Approximate values: calculated results with some random noise added.

Note on the Va_Al–H_i center in rhombohedral lanthanum aluminate (No. 167) (remark: the host may rearrange around v_Al–H_i(0)): Ec − ε(0/2−) with approximate HSE06 hybrid DFT is about 4.1 eV.
For reference, the approximate HSE06 hybrid DFT Ec − ε(+/0) for the W_Hf–H_i center in ordered Hf0.5Zr0.5O2 (No. 7, ordered alloy phase) is 1.45 eV.
What does approximate HSE06 hybrid DFT give for the Ec − ε(2+/+) of the Sc_Mg–Ti_Mg center in periclase (magnesium oxide)? about 2.55 eV.
Approximate HSE06 hybrid DFT predicts the Ec − ε(0/−) for the Mo_W–P_Se center in 2H-tungsten diselenide (No. 194) to be about 1.50 eV.
Note that the approximate HSE06 hybrid DFT Ec − ε(0/−) for a complex of germanium on the silicon site and vanadium on the silicon site in 4H-silicon carbide is 1.89 eV.
Turning to a vacancy of O next to a vacancy of O in hexagonal La2O3 (P-3m1), the approximate HSE06 hybrid DFT Ec − ε(3−/4−) amounts to 0.31 eV.
Within the approximate PBE0 approximation, the Ec − ε(2−/3−) for the Y_Al–Va_N center in 2H-aluminum nitride (remark: at or just beyond a band edge in HSE06) takes the value 0.50 eV.
As for the Va_O–Va_Si center in sinoite (disilicon dinitride oxide) (remark: the host may rearrange around v_O–v_Si(+2); a lower state of v_O–v_Si(+2) may be missing), the Ec − ε(2+/0) with approximate HSE06 hybrid DFT comes out at about 5.14 eV.
Here the Ec − ε(+/0) for a vacancy of La next to interstitial H in hexagonal La2O3 (P-3m1) (remark: the host may rearrange around v_La–H_i(+1); the host may rearrange around v_La–H_i(0)) is given by approximate HSE06 hybrid DFT as about 4.52 eV.
